Machine-learning estimates for real and hypothetical materials (not calculations)

Formula; Symmetry; System; Method; Remark; Result
Sr6Zn3Se10S2; P1; -; ML-r2SCAN+rVV10; -; estimated VBM–CBM gap 1.02 eV
LaTiN2; P4_2/nmc; -; ML-DFT-r2SCAN; -; bulk resistivity at room temperature 47 μΩ-cm
Sr2Ga2CuMoRh; P3; -; ML-DFT-r2SCAN; -; rigidity modulus 24.8 GPa
K2PbO2; P2_12_12_1; -; ML-DFT-r2SCAN; without LO-TO splitting; ω_max(Γ) 533 1/cm
MgZnSi2O6; C2/c; -; ML-DFT-r2SCAN; -; me* 0.43 m_e
SrMnPtO6; P312; (10-11)-oriented surface; ML-r2SCAN+rVV10; -; IP 5.96 eV
Ca2Ga2Ge2IrRh3; P4/nmm; single Ge ↔ Ca site swap, charge: 0; ML-DFT-r2SCAN; -; formation energy of a close antisite pair 2.75 eV
HfPt3 contact to Cd2SeTe (001); -; -; ML-DFT-r2SCAN; -; interfacial energy 1.23 J/m^2
interface between amorphous La0.6Tb0.4O0.91N0.39 and GaN; -; -; ML-r2SCAN with hybrid band edges; "a learned potential made the glass; this method failed a lab check; 4f levels left out"; conduction band offset ΔEc (positive if lower in GaN) 0.65 eV
Si0.71875Ge0.28125/GaAs0.6875Sb0.3125 on Si(001); -; -; ML-HSE06 + spin-orbit coupling; this method failed a lab check; conduction band offset ΔEc (positive if lower in Si0.71875Ge0.28125) 0.27 eV
NaIn(IO3)4; P2_1/c; -; ML-DFT-r2SCAN; -; average linear thermal expansion coefficient at 300 K 15.8 ppm/K
two-layer ZnPSe3 slab; -; -; ML-r2SCAN+rVV10; this method failed a lab check; interlayer separation energy 0.260 J/m^2
C14H18N6; P-1; (100)-oriented surface, from the bulk band edges; ML-DFT-HSE06; -; IP 5.71 eV
AlSb/Al0.4375Ga0.5625Sb on InSb(110); -; -; ML-HSE06 + spin-orbit coupling; this method failed a lab check; valence band offset ΔEv (positive if lower in Al0.4375Ga0.5625Sb) -0.26 eV
P4/nmm WO3(001) on Cmc21 Ge2ON2(110); -; -; ML-r2SCAN+rVV10 with HSE06 band edges; -; valence band offset ΔEv (positive if lower in Ge2ON2) -1.06 eV
Sc9Nb6As5N20; Pm; (12-1)-oriented surface; ML-DFT-r2SCAN; -; E_surf 1.33 J/m^2
amorphous Ge59Cu41 oxynitride with 18% N; -; -; ML-DFT-r2SCAN; a learned potential made the glass; static dielectric constant 9.8
BaZn5; P6/mmm; (21-31)-oriented surface; ML-DFT-r2SCAN; -; vacuum work function 3.11 eV
RuAl (110)/monolayer Sb2Te3 contact; -; -; ML-r2SCAN+rVV10; -; unrelaxed work of separation W_sep 2.36 J/m^2
Sc5GaPd6; Immm; -; ML-DFT-r2SCAN; -; bare plasma frequency ωpl 4.65 eV
GeCoB; Pnma; -; ML-DFT-PBEsol; -; K0 193 GPa
Ti2In16Cu3Ni2Ag3; P422; -; ML-DFT-r2SCAN; -; formation energy per atom -0.09 eV atom⁻¹
Lu2BeO4; Fd-3m; -; ML-DFT-HSE06; -; estimated VBM–CBM gap 4.60 eV
TaNb2Pb; P4/nmm; (203) surface; an ML model of the study of adsorption in HSE06+D4 (starting from r2SCAN's structures); -; OH adsorption energy (HSE06+D4) -1.94 eV
Si0.78125Ge0.21875/Ge on GaAs(001); -; -; ML-HSE06 + spin-orbit coupling; this method failed a lab check; valence band offset ΔEv (positive if lower in Ge) -0.50 eV
HoMg2TlRu4; P-4; -; ML-DFT-r2SCAN; 4f levels left out; estimated VBM–CBM gap 0.00 eV
AlV6Sn; R3m; (11-20) surface; ML-DFT-r2SCAN; -; vacuum work function 4.09 eV
trigonal La2O2Se (0001)/tetragonal Th2N2Te (101) junction, lattice match 2; -; -; ML-r2SCAN+rVV10 with HSE06 band edges; -; valence band offset ΔEv (positive if lower in Th2N2Te) -1.13 eV
hexagonal SrAg5 (0001) on cubic RuS2 (100); -; -; ML-r2SCAN+rVV10; this method failed a lab check; work of interfacial separation 1.49 J/m^2
YNb3Bi; I4mm; (001) surface; an ML model of the study of adsorption in HSE06+D4 (starting from r2SCAN's structures); -; NH3 adsorption energy (HSE06+D4) -0.86 eV
KLi2AuO2; Pnnm; -; ML-DFT-r2SCAN; without LO-TO splitting; ω_max(Γ) 678 1/cm
Mg2GeS4; I-42m; sulfur on the magnesium site; ML-r2SCAN with HSE06 band edges; further charges may be stable; (+1/0) CTL above the VBM 1.02 eV